Estimates, from a fitted model

# ML-estimated elastic constant C12 [GPa]; ML-estimated formation enthalpy [eV per atom]; ML-estimated fusion temperature [kelvins]; ML-estimated coefficient of thermal conductivity [W/(m K)]
Yb0.8Sm0.2Pt3, 140 -0.85 2100 16.6
Ge0.44Rh1.56P, 160 -0.67 1500 7.9
Zn3Ga2Ge3O12, 120 -2.04 1700 4.26
CuGe, 76 0.00 730 53
tetragonal Cu2O4Ru (No. 139), 150 -0.92 1300 4.64
CeAl3In, 39 -0.43 1400 20.2
Mg0.95Co0.05, 24 0.00 790 49.5
Cs0.94Rb0.06F, 13 -2.87 940 0.70
N3In7, 54 0.07 830 9.3
TiPRh, 150 -1.19 2000 8.7
Re0.94Cr0.06, 270 -0.01 3100 31.4
Ba6IrO8, 57 -2.54 1700 1.51
RbMn0.08Cd0.92F3, 39 -2.70 1100 2.48
Co0.3Al0.7F3, 22 -3.37 1000 4.47
RbH3Cl4, 9 -1.12 300 1.13
WS0.47N0.47, 160 -0.39 2000 18.0
tetragonal SmGa2B2N (No. 139), 80 -0.70 1500 17.0
Cu0.9Pd0.1, 120 -0.06 1300 224
Fd-3m BaCo2O4, 90 -1.87 1800 3.88
Cu0.99Au0.01, 120 -0.01 1300 370
Mn2Si, 110 -0.33 1500 9.2
Zr(WSe4)2, 19 -0.55 1100 1.35
SrLiGa, 18 -0.32 910 16.4
PtAlCu2, 150 -0.49 1500 64
BaNaF3, 31 -3.71 1300 2.69
Cs3SnCl7, 6.7 -1.86 750 0.56
CaIn3, 30 -0.41 980 53
cubic LiBrO3 (No. 198), 19 -0.73 570 1.43
Y3.77Ge0.23, 30 -0.22 1600 3.45
rhombohedral Fe0.99Co0.01NO3 (No. 167), 57 -0.80 800 5.4
Si5N6, 190 -1.22 2400 83
palladium monochloride (PdCl), 34 -0.47 720 5.7